# Approximate values from a learned model for known or invented materials

Formula	Space group	Functional	Remark	Result
CaSn2	Cmcm	ML-r²SCAN	-	resistivity at 300 K 28 μΩ cm
trigonal Gd$_3$Pr$_{15}$Si$_6$O$_{32}$	P3m1	ML-HSE06	4f levels left out	estimated band gap 1.5 eV